compound & space group & method & result \\
\hline
Ca₂LaY₃Cu₂ & #44 & ML-r²SCAN & plasma frequency 2.05 eV \\
LaGaZn & P-6m2 & ML-r²SCAN & plasma frequency 3.11 eV \\
MnVCo & #38 & ML-r²SCAN & plasma frequency 2.36 eV \\
SiAu₄ & #229 & ML-r²SCAN & plasma frequency 3.81 eV \\
Ca₂RhIr₂ & #71 & ML-r²SCAN & r2SCAN plasma frequency 5.02 eV \\
Ir₆Rh₅P & #2 & ML-r²SCAN & plasma frequency 4.05 eV \\
Ti₂NbZn₂InRu₆ & #123 & ML-r²SCAN & plasma frequency 4.54 eV \\
Ca₃LaIr₂ & #12 & ML-r²SCAN & plasma frequency 2.25 eV \\
CaAg₂Rh & #180 & ML-r²SCAN & plasma frequency 3.59 eV \\
VSnTeWSe₄ & #1 & ML-r²SCAN & plasma frequency 1.18 eV \\
Th₂Fe₇Bi₂Ir & #157 & ML-r²SCAN & plasma frequency 2.06 eV \\
Al₂AgSn₃ & #64 & ML-r²SCAN & plasma frequency 5.87 eV \\